Estimated by a model fitted to DFT

At the estimated r2SCAN+rVV10 level, RuAl2(001) with a TiB2(10-11) overlayer (remark: this method failed a lab check: work of separation) shows a work of separation of 3.21 J/m².
At the estimated r2SCAN+rVV10 level, Rh2S3(100) with a CoGa3(100) overlayer (remark: this method failed a lab check: work of separation) shows a work of separation of 1.98 J/m².